Surrogate-model predictions for real and hypothetical materials (not calculations):

Compound	Symmetry	System	Functional	Remark	Result
KCeLi2Sb2S6(120) surface	Pmn21	-	ML-RPBE	-	RPBE adsorption energy of OOH 3.2 eV
amorphous ZrO2–SiO2–P2O5–HfO2 (37.5 mol% ZrO2, 34.1 mol% SiO2, 13.6 mol% P2O5, 14.8 mol% HfO2)	-	-	ML-r2SCAN with HSE06's shift	a learned potential made the glass; this method failed a lab check	predicted Tauc band gap 5.7 eV
BaGe6 on Si(001)	-	-	ML-r2SCAN with HSE06 band edges	this method failed a lab check	electron injection barrier 0.5 eV
Sm3YBi2O12	Amm2	(111) surface	ML-r2SCAN+rVV10	-	surface energy per unit area 1.1 J/m2